# Machine-learning estimates for possibly hypothetical materials (not calculations)

non-crystalline Ti0.67Hf0.26Zr0.07Ox | ML-r²SCAN (remark: a learned potential made the glass) | static dielectric constant ε0 26.6
non-crystalline Si0.49B0.28Sr0.23O1.63 | ML-r²SCAN (remark: a learned potential made the glass) | static dielectric constant ε0 6.18
non-crystalline Se0.49Ge0.44Te0.07 | ML-r²SCAN (remark: a learned potential made the glass) | static dielectric constant ε0 17.6
non-crystalline Ba0.85Hf0.15O1.15 | ML-r²SCAN (remark: a learned potential made the glass) | static dielectric constant ε0 17.3
non-crystalline La0.35Bi0.26W0.22Te0.17O1.92 | ML-r²SCAN (remark: a learned potential made the glass) | static dielectric constant ε0 18.7
non-crystalline Nb0.5Y0.45Ti0.05O2.02 | ML-r²SCAN (remark: a learned potential made the glass) | static dielectric constant ε0 21.9
non-crystalline Te0.66Si0.19P0.15O2.08 | ML-r²SCAN (remark: a learned potential made the glass) | static dielectric constant ε0 15.3
non-crystalline Te0.79As0.16In0.05 | ML-r²SCAN (remark: a learned potential made the glass) | static dielectric constant ε0 33.1
amorphous Ge23Se54Te23 | ML-r²SCAN (remark: a learned potential made the glass) | static dielectric constant ε0 11.4
non-crystalline S0.98K0.02 | ML-r²SCAN (remark: a learned potential made the glass) | static dielectric constant ε0 4.78
amorphous Al36La33Hf31 oxynitride with 40% N | ML-r²SCAN (remark: a learned potential made the glass) | static dielectric constant ε0 19.6
non-crystalline Bi0.83Pb0.12Zn0.05O1.42 | ML-r²SCAN (remark: a learned potential made the glass) | static dielectric constant ε0 23.9
non-crystalline Ta0.69Si0.22Pb0.09O2.25 | ML-r²SCAN (remark: a learned potential made the glass) | static dielectric constant ε0 14.3
non-crystalline Zr0.42Ti0.24Ga0.19Al0.15O1.83 | ML-r²SCAN (remark: a learned potential made the glass) | static dielectric constant ε0 19.6
amorphous Sb9Ge8Se71Te12 | ML-r²SCAN (remark: a learned potential made the glass) | static dielectric constant ε0 14.5
amorphous Co86P10La4 oxide | ML-r²SCAN (remark: a learned potential made the glass) | static dielectric constant ε0 12.9